Tl2PuSe3 (P21/m)
functional: ML-r²SCAN+rVV10 shifted to the HSE06 gap
birefringence at 589 nm: 0.41

Fr₂NaGdBr₆ (P4̄2₁c)
functional: ML-r²SCAN+rVV10 shifted to the HSE06 gap
birefringence at 589 nm: 0.0035

Ga₅P₃Se₃ (Cc)
functional: ML-r²SCAN+rVV10 shifted to the HSE06 gap
birefringence at 589 nm: 0.046

KTaTeO₆ (R3)
functional: ML-r²SCAN shifted to the HSE06 gap
birefringence at 589 nm: 0.062

Ra2Fe3O3F7 (P1)
functional: ML-r²SCAN+U shifted to the HSE06 gap
birefringence at 589 nm: 0.120

Rb₃KCd₂Si₂ (P3c1)
functional: ML-r²SCAN shifted to the HSE06 gap
birefringence at 589 nm: 1.35

CuScBr₂ (P4̄2₁m)
functional: ML-r²SCAN+rVV10 shifted to the HSE06 gap
birefringence at 589 nm: 0.54

C6H15MgN9S3 (Cc)
functional: ML-r²SCAN+rVV10 shifted to the HSE06 gap
birefringence at 589 nm: 0.206

TlBeHoI₆ (P3)
functional: ML-r²SCAN+rVV10 shifted to the HSE06 gap
birefringence at 589 nm: 0.049

CuCo₂Zn₃(PO₄)₆ (R3)
functional: ML-r²SCAN+U shifted to the HSE06 gap
birefringence at 589 nm: 0.41

Fr₂Be₃S₄ (Ibam)
functional: ML-r²SCAN shifted to the HSE06 gap
birefringence at 589 nm: 0.038

Cs₃YOs₂O₇ (C2/c)
functional: ML-r²SCAN shifted to the HSE06 gap
birefringence at 589 nm: 0.44

Fr2SbCl5 (I4mm)
functional: ML-r²SCAN+rVV10 shifted to the HSE06 gap
birefringence at 589 nm: 0.149

C₈H₈FN₃O₅Te (P1̄)
functional: ML-r²SCAN+rVV10 shifted to the HSE06 gap
birefringence at 589 nm: 0.43

Cu₂TiSiS₄ (Pmn2₁)
functional: ML-r²SCAN shifted to the HSE06 gap
birefringence at 589 nm: 0.77

In₂SiAg₂GeSe₈ (C222₁)
functional: an ML model of an independent-particle absorption spectrum (r²SCAN+rVV10, shifted to HSE06's gap)
birefringence at 589 nm: 0.083

Hf₂Ni₂InBi (I4̄2d)
functional: ML-r²SCAN shifted to the HSE06 gap
birefringence at 589 nm: 0.162

barium aluminate (BaAl₂O₄) (P3m1)
functional: ML-r²SCAN shifted to the HSE06 gap
birefringence at 589 nm: 0.0057

C2H10MoN2O10Se2 (C2/c)
functional: ML-r²SCAN+U+rVV10 shifted to the HSE06 gap
birefringence at 589 nm: 0.120

SrIrF6 (P-1)
functional: ML-r²SCAN shifted to the HSE06 gap
birefringence at 589 nm: 0.151

C₁₈H₁₂CuP₂O₂ (P2₁/c)
functional: ML-r²SCAN+rVV10 shifted to the HSE06 gap
birefringence at 589 nm: 0.28

C₂₂B₂₆Ba₂N₈O₁₈ (P1̄)
functional: ML-r²SCAN+rVV10 shifted to the HSE06 gap
birefringence at 589 nm: 0.71

Cs₃H₂Br (Amm2)
functional: ML-r²SCAN+rVV10 shifted to the HSE06 gap
birefringence at 589 nm: 0.0094

Bi₂Cu₂ZrO₄Se₂ (I4/mmm)
functional: ML-r²SCAN shifted to the HSE06 gap
birefringence at 589 nm: 0.135